Values estimated by a neural network for possibly hypothetical materials (not simulated directly).

With ML-r²SCAN, we obtain for Ti6InSn2Te7 (001) (space group P2/m, no. 10) a r²SCAN adsorption energy of NH3 of -0.67 eV.